Learned estimates of DFT results for known or invented materials

- rhombohedral NaLiSiB3 (R-3m): ML-r2SCAN bulk modulus B0 58 GPa